Within ML-r²SCAN, Sn4GaIn4 (space group P2/m) is found to have an imaginary part of the interband dielectric function at 2 eV of 22.6.

Within ML-r²SCAN, ErAsPOs2 (space group Amm2) is found to have an imaginary part of the interband dielectric function at 2 eV of 15.0.